# Output of a DFT surrogate for possibly hypothetical materials (not calculations)

Task: estimate the ML-r2SCAN+rVV10 result for the neutral Tc vacancy (VTc) in titanium technetium oxide TiTcO4 in P1, No. 1 (in the technetium-rich limit).
Answer: E_form 5.04 eV

Task: estimate the ML-DFT (r2SCAN) result for the Ni(Br) alloy at 600 K.
Answer: grain boundary segregation free energy -1.27 eV

Task: estimate the ML-r2SCAN+rVV10 with HSE06 band edges result for the arsenic (01-12)/1L-α-In2Se3 (tetrahedral indium down) contact (remark: this method failed a lab check).
Answer: Schottky barrier Φn 0.53 eV

Q: What does ML-DFT (r2SCAN) give for TiHfO4 in Pnna?
A: The clamped-ion dielectric permittivity ε(∞) is 5.39.